Surrogate-model predictions

ML-estimated HSE run on diamond-cubic Ge (Fd-3m), Cu on Ge's site next to interstitial Be (remark: shallow levels aren't counted) finished: transition level above valence band (+1/-1) = 0.13 eV
estimated HSE run on rutile SnO2 (P42/mnm), Ag on Sn's site next to Zn on Sn's site (remark: shallow levels aren't counted) finished: transition level above valence band (-3/-4) = 2.45 eV